Co2TeO6 (P-31m, no. 162)
functional: ML-HSE06, on the structure from r2SCAN+U
electronic permittivity: 5.36